tetragonal Rb2TaSeCl5 (I4mm) | ML-r²SCAN with spin–orbit coupling | r2SCAN gap with the coupling 2.01 eV
rhombohedral Cs6Rb3SrBe3I17 (R-3m) | ML-r²SCAN+rVV10 | gap slope with pressure 9 meV/GPa
tetragonal barium tantalum molybdenum oxide (Ba2TaMoO6) (I4/m) | ML-r²SCAN+U | distance to the next conduction band of its spin 0.56 eV
CaZnI2Cl2 (Pbca) | ML-r2SCAN | hole density of states mass 3.9 m_e
hexagonal intermetallic Ba2Pd7Al12 (P-6) | ML-r2SCAN | daylight through a 10 nm film 26.8 %
HfGe2(001) contact to ZnAs(100) | ML-r²SCAN+rVV10 with HSE06 band edges (remark: this method failed a lab check) | hole barrier 0.35 eV
triclinic CaPO3 (P-1) | ML-r²SCAN+U shifted to the HSE06 gap | Abbe number 55.4
tetragonal yttrium gallium vanadium oxide (YGaV2O8) (I-4m2) | ML-r2SCAN | largest harvesting figure 1.03 GPa